Estimates, from a fitted model

ML-estimated elastic constant C12 [GPa]
SrH2O2: 29
DyVS4: 26
CsAuF4: 14
NdNi2Sn2C: 90
CaAl6: 31
Li2.32Mn3Ni0.68O8: 80
ordered Ge0.25Sn0.75 (space group Im-3, No. 204): 34
Sr4Ta2WO12 (space group R3m, No. 160): 90